ML-r²SCAN+rVV10 gives Cs4GeSiS6 (space group Cm) (remark: without LO-TO splitting) a maximum zone-center phonon frequency (no LO-TO splitting) of 543 cm^-1.
ML-r2SCAN predicts that SrCa(CO3)2 (space group Pmc21) (remark: without LO-TO splitting) has a maximum zone-center phonon frequency (no LO-TO splitting) of 1524 cm^-1.
ML-r2SCAN gives In2Ir3Rh (space group I41/acd) (remark: without LO-TO splitting) a maximum zone-center phonon frequency (no LO-TO splitting) of 225 cm^-1.
ML-r²SCAN+rVV10 gives SrScRhS4 (space group #65) (remark: without LO-TO splitting) a maximum zone-center phonon frequency (no LO-TO splitting) of 381 cm^-1.
ML-r²SCAN+rVV10 gives Bi2Te3 (space group R3m) (remark: without LO-TO splitting) a maximum zone-center phonon frequency (no LO-TO splitting) of 149 cm^-1.
ML-r²SCAN+rVV10 gives Ca4Se3S (space group P42212) (remark: without LO-TO splitting) a maximum zone-center phonon frequency (no LO-TO splitting) of 257 cm^-1.
ML-r2SCAN predicts that Sr12Be17O29 (space group F-43m) (remark: without LO-TO splitting) has a maximum zone-center phonon frequency (no LO-TO splitting) of 1074 cm^-1.
ML-PBEsol+U predicts that Ba8Zr7Ta7Hg8O48 (space group #189) (remark: without LO-TO splitting) has a maximum zone-center phonon frequency (no LO-TO splitting) of 826 cm^-1.
ML-r²SCAN+rVV10 gives Ba3Ra3In4Te8 (space group #1) (remark: without LO-TO splitting) a maximum zone-center phonon frequency (no LO-TO splitting) of 147 cm^-1.
ML-PBEsol+U gives ordered Mg0.5Zn0.5Bi2O6 (space group #136) (remark: without LO-TO splitting) a maximum zone-center phonon frequency (no LO-TO splitting) of 678 cm^-1.
ML-r2SCAN gives Zn2Sn3 (space group P63/mmc) (remark: without LO-TO splitting) a maximum zone-center phonon frequency (no LO-TO splitting) of 178 cm^-1.
ML-r2SCAN gives BaLaGaTiO6 (space group #216) (remark: without LO-TO splitting) a maximum zone-center phonon frequency (no LO-TO splitting) of 767 cm^-1.
ML-r²SCANh predicts that Pr2Mg2Ag7BTe10 (space group Pnn2) (remark: without LO-TO splitting) has a maximum zone-center phonon frequency (no LO-TO splitting) of 485 cm^-1.
ML-r2SCAN predicts that SrCaP2O7 (space group #82) (remark: without LO-TO splitting) has a maximum zone-center phonon frequency (no LO-TO splitting) of 1127 cm^-1.
ML-r²SCAN+rVV10 gives CsK14BaMg7Hg7Bi15 (space group #115) (remark: without LO-TO splitting) a maximum zone-center phonon frequency (no LO-TO splitting) of 239 cm^-1.
ML-r²SCAN+rVV10 predicts that C30H30HgN4 (space group #2) (remark: without LO-TO splitting) has a maximum zone-center phonon frequency (no LO-TO splitting) of 3183 cm^-1.
ML-r2SCAN gives NiTe2 (space group #62) (remark: without LO-TO splitting) a maximum zone-center phonon frequency (no LO-TO splitting) of 203 cm^-1.
ML-r²SCAN+U predicts that CaCoSnO4 (space group #74) (remark: without LO-TO splitting) has a maximum zone-center phonon frequency (no LO-TO splitting) of 639 cm^-1.
ML-r2SCAN predicts that CaPm30N30S (space group #148) (remark: without LO-TO splitting) has a maximum zone-center phonon frequency (no LO-TO splitting) of 553 cm^-1.
ML-r²SCANh gives Ba3Ta2O5As2 (space group #2) (remark: without LO-TO splitting) a maximum zone-center phonon frequency (no LO-TO splitting) of 831 cm^-1.
ML-r²SCAN+U gives Rb4CdPu3O12 (space group #229) (remark: without LO-TO splitting) a maximum zone-center phonon frequency (no LO-TO splitting) of 694 cm^-1.
ML-r²SCAN+U gives Na3Y2MoO6 (space group Fdd2) (remark: without LO-TO splitting) a maximum zone-center phonon frequency (no LO-TO splitting) of 580 cm^-1.
ML-r²SCAN+U gives Fe4Ag3F23 (space group #139) (remark: without LO-TO splitting) a maximum zone-center phonon frequency (no LO-TO splitting) of 691 cm^-1.
ML-r2SCAN predicts that SrCo2Ge2 (space group #139) (remark: without LO-TO splitting) has a maximum zone-center phonon frequency (no LO-TO splitting) of 271 cm^-1.
ML-r²SCANh predicts that Sr5Ti11AlSn3O30 (space group #9) (remark: without LO-TO splitting) has a maximum zone-center phonon frequency (no LO-TO splitting) of 871 cm^-1.
ML-r²SCAN+rVV10 predicts that NaInTe2 (space group #140) (remark: without LO-TO splitting) has a maximum zone-center phonon frequency (no LO-TO splitting) of 194 cm^-1.
ML-HSE06 predicts that Y2Th3O9 (space group #119) (remark: without LO-TO splitting) has a maximum zone-center phonon frequency (no LO-TO splitting) of 613 cm^-1.
ML-r2SCAN gives YRh3Si2 (space group #191) (remark: without LO-TO splitting) a maximum zone-center phonon frequency (no LO-TO splitting) of 436 cm^-1.
ML-r²SCAN+rVV10 predicts that NaCuMgTe2 (space group #10) (remark: without LO-TO splitting) has a maximum zone-center phonon frequency (no LO-TO splitting) of 268 cm^-1.
ML-r2SCAN predicts that Ba2ZnY(BO3)3 (space group #2) (remark: without LO-TO splitting) has a maximum zone-center phonon frequency (no LO-TO splitting) of 1339 cm^-1.
ML-r²SCAN+U predicts that NiPdF6 (space group #148) (remark: without LO-TO splitting) has a maximum zone-center phonon frequency (no LO-TO splitting) of 588 cm^-1.
ML-r²SCAN+U gives BeFeF5 (space group #62) (remark: without LO-TO splitting) a maximum zone-center phonon frequency (no LO-TO splitting) of 920 cm^-1.